LuTl15Ag12I24Cl6 (Cm) was studied in ML-r2SCAN+rVV10 shifted to the HSE06 gap, where its birefringence at long wavelengths equals 0.040. Within ML-r2SCAN shifted to the HSE06 gap, CaFe2OS2 (Pmmn) is found to have a birefringence at long wavelengths of 0.50. Within ML-r2SCAN+U shifted to the HSE06 gap, cesium manganese fluoride (Cs3Mn2F7) (I4/mmm) is found to have a birefringence at long wavelengths of 0.0019. NaSr(NH2)3 (P21/c) was studied in ML-r2SCAN shifted to the HSE06 gap, where its birefringence at long wavelengths equals 0.039. Within ML-r2SCAN shifted to the HSE06 gap, YBi2O4Br (P4/mmm) is found to have a birefringence at long wavelengths of 0.091. strontium nickel fluoride (Sr2NiF6) (P-3) was studied in ML-r2SCAN+U shifted to the HSE06 gap, where its birefringence at long wavelengths equals 0.0094. RaH6F8 (P-62c) was studied in ML-r2SCAN shifted to the HSE06 gap, where its birefringence at long wavelengths equals 0.0131. K2NbBr2Cl4 (C2/m) was studied in ML-r2SCAN+rVV10 shifted to the HSE06 gap, where its birefringence at long wavelengths equals 0.080. Within ML-r2SCAN shifted to the HSE06 gap, GdB3O6 (R-3c) is found to have a birefringence at long wavelengths of 0.072. Within ML-r2SCAN shifted to the HSE06 gap, calcium platinum tungsten oxide (CaPtW3O12) (P-3c1) is found to have a birefringence at long wavelengths of 0.0269. Within ML-r2SCAN shifted to the HSE06 gap, Na4Li4Zn3Ge2Se8O3 (Pmn21) is found to have a birefringence at long wavelengths of 0.083. Within ML-r2SCAN+U+rVV10 shifted to the HSE06 gap, CsRbNp2In2Br12 (P312) is found to have a birefringence at long wavelengths of 0.0253.